Estimates for ideal, clean interfaces

TmTl(100)/Ir(111)
functional: estimated r2SCAN+rVV10
ideal work of separation: 4.4 J m⁻²